Approximate values: calculated results with some random noise added.

Within approximate DFT-HSE06, the impurity energy in bulk germanium relative to bulk silicon for Na as an interstitial at the interface of Ge on Si(110) (1.59×10¹⁴ per cm²) comes to -0.29 eV.
The approximate DFT-r2SCAN functional places the GB segregation energy E_seg per defect for the Cu Σ17(410) GB with a loose-site vacancy and a tight-site vacancy at -0.1 eV.
The short answer is that the approximate r2SCAN (VASP, on a learned potential's structure, coarse mesh) GB segregation energy E_seg per defect for a Σ11(113) GB in Cu with interstitial C at site 1 and substitutional C and S at the expanded and compressed sites, respectively (3× supercell) is about -0.40 eV.
With the approximate DFT-r2SCAN functional, the E(0/+) - E_VBM for a Sc-for-Si substitution paired with a Si-on-C antisite defect (Sc_Si–Si_C) in 4H-silicon carbide works out to about -0.09 eV.
The approximate DFT-HSE06 data give the metastable E_CBM - E(5+/6+) for a N-for-O substitution paired with an Y-for-Ti substitution (N_O–Y_Ti) in anatase (titanium dioxide) (remark: N_O–Y_Ti(+6) may not be converged; the host may rearrange around N_O–Y_Ti(+6)) as 2.4 eV.
Approximate DFT-HSE06 segregation energy from bulk Ge for Cl in an interfacial interstitial site of the Ge-on-Si0.25Ge0.75(001) heterostructure (1.59×10¹⁴ atoms/cm²) (remark: another sort of site lies lower; the alloy is an ordered stand-in): about -0.2 eV.
Note that the approximate HSE06 + spin-orbit coupling ΔΦBn for Sb for Si in plane 1 (site 1, with 1 Co and 3 Si as neighbours) at a contact of amorphous Co0.50Si0.50 on Si, sample 2 is about -0.26 eV.
For v_O-mediated N_O diffusion in α-quartz germanium dioxide (P3121, charge state -1) (remark: At the highest saddle the closed shell isn't the lowest electronic state), approximate DFT-HSE06 gives the energy barrier for three-dimensional migration as about 3.28 eV.
What does approximate DFT-r2SCAN give for the 3D migration energy Em (upper bound) of Cr migration by the interstitial mechanism in La2O3 (P-3m1, hexagonal, charge +3, unpaired electrons: 3) (remark: The lowest form's or the saddle's largest moves, in the smaller cell and then in HSE06, add up to over 0.8 Å, so HSE06's value is less sure)? 2.9 eV.
Here the E(2+/4+) - E_VBM for a F-for-O substitution paired with a N vacancy defect (F_O–v_N) in sinoite (disilicon dinitride oxide) (remark: F_O–v_N(+4) may not be converged; F_O–v_N can rearrange into a lower defect; at or just beyond a band edge in HSE06) is given by approximate DFT-r2SCAN as -0.62 eV.
